These calculated values have been blurred a little, so none is exact.

Going by approximate r2SCAN+rVV10 with HSE06 band edges, the conduction offset (film less substrate) for Pnma BaCO3(001) on R-3m RbHoO2(0001) (remark: 4f levels left out) should be about 0.59 eV.
Note on La on Zr's site next to interstitial H in ZrSiO4 (I41/amd): transition level above valence band (+2/0) with approximate HSE06 is 0.2 eV.
Based on approximate r²SCAN, the free energy of segregation to grain boundaries for iodine in aluminum at 500 K is estimated at about -1.71 eV.
Applied to Cl as an interstitial at the interface of Si0.75Ge0.25 on Si(001) (0.84×10¹⁴ per cm²) (remark: the alloy is an ordered stand-in), approximate r²SCAN gives the segregation energy (from the interior of Si) as about -0.06 eV.
The approximate r2SCAN+rVV10 with HSE06 band edges result for the conduction offset (film less substrate) of Imma Zn2SnO4(001) [spinel (100)] deposited on Fm-3m MnO(100) is -1.2 eV.
The entry for interstitial F diffusion in wurtzite BeO (P63mc, -1 charge state) records the approximate r²SCAN upper bound on the migration barrier (in all three dimensions) as 1.41 eV.
Approximate r²SCAN predicts the migration barrier (in all three dimensions) for interstitial Ta diffusion in zinc-blende GaAs (F-43m, +2 charge state, unpaired electrons: 3) (remark: If the spin changes on the way, to 1 unpaired electrons, the barrier in r2SCAN could be as low as 1.73 eV) to be 1.70 eV.
For the metastable transition level below conduction band (+1/0) for Si(Al)–Si(Al) in θ-Al2O3, the approximate HSE06 value is 1.4 eV.
Approximate r2SCAN (Ansatz, on a learned potential's structure, coarse mesh) predicts the segregation energy per defect for a Σ9(221) grain boundary in Mo with its roomy atom taken out to be about -0.36 eV.
With exchange and correlation described by approximate HSE06, the top of the highest hop in which the guest moves for diffusion of the W(Hf)-V(Hf) complex in monoclinic HfO2 (P21/c, -2 charge state) (remark: The r2SCAN search in the smaller supercell gave a path whose top lies 0.2 eV above this path's highest saddle in that same cell) is 3.25 eV.
In the approximate HSE06 description of Mg on Ga's site next to a vacancy of P in zinc-blende GaP (F-43m) (remark: v_P can rearrange into a lower defect), the binding energy (positive if they attract) (between neutral defects) is about 2.24 eV.
We consider Zn0.9375Cd0.0625S0.1875Se0.8125/Hg0.125Mg0.875S on GaAs(001), for which the approximate HSE06 with spin–orbit coupling hole barrier from the first layer into the second is 1.05 eV.
The value we adopt for the approximate r²SCAN migration barrier (in all three dimensions) of interstitial In diffusion in rutile TiO2 (P42/mnm, +3 charge state) (remark: In r2SCAN a form with the displaced host atom further from the guest, or the host further rearranged, lies up to 0.5 eV below the lowest compact form) is about 1.06 eV.
Approximate HSE06 shift of the band offsets (Al0.5Ga0.5As less GaAs) for substitutional P on the As site at the Al0.5Ga0.5As/GaAs(001) interface (1.56×10¹⁴ cm⁻²): 0.0 eV.
[approximate HSE06] The binding energy (positive if they attract) (between neutral defects) for Ge(Zr)–Ti(Zr) in monoclinic ZrO2 (P21/c) is about 0.17 eV.
The predicted binding energy (positive if they attract) (C_Si(0) + C_i(+2) → C_Si–C_i(+2)) for C(Si)–C(i) in 4H-SiC, using approximate HSE06, is 3.7 eV.
With the approximate r²SCAN functional, the segregation energy at the deepest site for Mn in Co at 400 K works out to about -0.33 eV.
Here the transition level above valence band (0/-1) for Ga on Hf's site next to W on Hf's site in HfZrO4 (Pc, an ordered alloy) (remark: a level of Ga_Hf–W_Hf may be missing) is given by approximate HSE06 as about 3.44 eV.
